1. Sr2SiS4(010) slab in P21: ML-r²SCAN+rVV10 surface formation energy 0.54 J/m2
2. Ba2CaCr3As6O21 in P-62m, (20-21) surface: ML-r²SCAN+U surface formation energy 0.89 J/m2
3. LiGaSi2SeS in P-3m1, (01-11) surface: ML-r²SCAN+rVV10 surface formation energy 0.84 J/m2
4. Ca2Zn3Te6Se(110) slab in Cmc21: ML-r²SCAN surface formation energy 0.24 J/m2
5. InPt2Te in P4/mmm, (001) surface: ML-DFT-LDA surface formation energy 0.29 J/m2
6. MgBe2As2(10-11) slab in P-3m1: ML-r²SCAN surface formation energy 0.48 J/m2
7. Ba3PtIn2(010) slab in C2/c: ML-r²SCAN surface formation energy 0.40 J/m2
8. Cs9Os4O21(2-11) slab in P1: ML-r²SCAN surface formation energy 0.16 J/m2